# ML estimates for materials that may not exist (not calculations)

We ran ML-r²SCAN with HSE06 band edges on YAg/SiGe (110) (remark: this method failed a lab check) and found that its n-type barrier height is 0.55 eV. We ran ML-r²SCAN with HSE06 band edges on ErH2/BeTe (001) (remark: this method failed a lab check; 4f levels left out) and found that its n-type barrier height is 1.07 eV. We ran ML-r²SCAN with HSE06 band edges on TaMoN/CdZnTe2 (001) (remark: this method failed a lab check) and found that its n-type barrier height is 0.70 eV. When MgIn on ZnS(110) is calculated with ML-r²SCAN with HSE06 band edges (remark: this method failed a lab check), the n-type barrier height is 1.11 eV. We ran ML-r²SCAN with HSE06 band edges on Mg2Y on Si(111) (remark: this method failed a lab check) and found that its n-type barrier height is 0.27 eV. When V4As3 on AlN(0001) is calculated with ML-r²SCAN with HSE06 band edges (remark: this method failed a lab check), the n-type barrier height is 2.16 eV. When NiSi2/Ge (111) is calculated with ML-r²SCAN with HSE06 band edges (remark: this method failed a lab check), the n-type barrier height is 0.61 eV. We ran ML-r²SCAN with HSE06 band edges on Ru2P/GaN (0001) (remark: this method failed a lab check) and found that its n-type barrier height is 0.92 eV. We ran ML-r²SCAN with HSE06 band edges on ZrNi/ZnO (000-1) (remark: this method failed a lab check) and found that its n-type barrier height is -0.09 eV. When YRh5/β-Ga2O3 (100) is calculated with ML-r²SCAN with HSE06 band edges (remark: this method failed a lab check), the n-type barrier height is 0.33 eV. We ran ML-r²SCAN with HSE06 band edges on VSi2 on InAlAs2(110) (remark: this method failed a lab check) and found that its n-type barrier height is 0.49 eV. When Hf5Si3 on AlGaN2(10-10) is calculated with ML-r²SCAN with HSE06 band edges (remark: this method failed a lab check), the n-type barrier height is 1.45 eV. When Zn on ZnO(000-1) is calculated with ML-r²SCAN with HSE06 band edges (remark: this method failed a lab check), the n-type barrier height is -0.07 eV. We ran ML-r²SCAN with HSE06 band edges on V3Sb on GaN(10-10) (remark: this method failed a lab check) and found that its n-type barrier height is 0.72 eV. When Rh2Sn/ZnS (110) is calculated with ML-r²SCAN with HSE06 band edges (remark: this method failed a lab check), the n-type barrier height is 1.64 eV. When HfNi2Ga/AlGaN2 (0001) is calculated with ML-r²SCAN with HSE06 band edges (remark: this method failed a lab check), the n-type barrier height is 1.20 eV.